Formula, Space group, Case, Theory, Surface energy σ [J/m²]
Ca10Ag7Po6Pd, "P4/mmm, No. 123", (102) facet, ML-r2SCAN+rVV10, 0.68